Machine-learning estimates, not calculations

ML-predicted r2SCAN+rVV10 run on Au (110)/ZnSiO₃ (010) interface (remark: this method failed a lab check: work of separation) finished: interface separation energy = 0.8 J/m2
ML-predicted r2SCAN+rVV10 run on MgI₂ (0001)/rhombohedral Ga₂O₃ (0001) interface finished: interface separation energy = 0.3 J/m2